Machine-learning estimates, not calculations

| Compound | Space group | Case | Method | Remark | Result |
|---|---|---|---|---|---|
| GaP | F-43m | Lu migration by the vacancy mechanism, zinc-blende, on Ga's site, paired with a vacancy of Ga, charge -3 | estimated r2SCAN | - | energy barrier for diffusion (excluding formation) 2.29 eV |
| 4H-SiC | - | complex of boron replacing a carbon atom and a cadmium atom occupying a carbon site | estimated HSE06 | shallow levels aren't counted | thermodynamic -2/-3 level above the valence band 2.74 eV |
| Si2N2O | Cmc21 | 1NN complex of one Ni atom in an interstitial position with a vacancy left by a missing Si atom | estimated HSE06 | shallow levels aren't counted | thermodynamic 0/-1 level above the valence band 2.05 eV |
| wurtzite GaN | P63mc | complex of the Cr_i defect and an extra Be atom between lattice sites at nearest-neighbour separation | ML-HSE06 | - | binding energy with the Fermi level at mid-gap -0.53 eV |
| monoclinic ZrO2 | P21/c | Al replacing a Zr atom paired with substitutional S on the O sublattice | estimated HSE06 | - | pair binding energy at total charge +5 3.43 eV |
| SiGe, ordered as zinc blende (the real alloy is random) | - | complex of a selenium atom occupying a germanium site and tin substituting for germanium | ML-predicted HSE06 | - | fixed-charge binding energy (q = +1) 0.07 eV |
| GaSb | - | diffusing Si interstitials in the +2 charge state, zinc-blende | ML-estimated r2SCAN | - | migration barrier 0.91 eV |
| rhombohedral LiTaO3 | - | interstitial Co atom, q = +1 | ML-r2SCAN | - | hopping barrier for long-range diffusion 1.3 eV |
| rutile SnO2 | - | In on the Sn sublattice next to Ag at a site normally held by Sn | surrogate HSE06 | - | binding energy for Ag_Sn(-3) + In_Sn(-1) → Ag_Sn–In_Sn(-4) -1.18 eV |
| wurtzite AlN | - | As_N-H_i complex | estimated HSE06 | shallow levels aren't counted | distance of the +2/+1 level below the conduction band 5.09 eV |
| anatase TiO2 | - | 1NN complex of Te substituting for O with the F-on-O substitution | estimated HSE06 | - | binding energy (positive if they attract) (F_O(+1) + Te_O(0) → F_O–Te_O(+1)) 0.19 eV |
| polar orthorhombic HfO2 | - | Fe on Hf's site next to Ti on Hf's site | estimated HSE06 | - | binding energy (positive if they attract) (Fe_Hf(-1) + Ti_Hf(0) → Fe_Hf–Ti_Hf(-1)) 0.1 eV |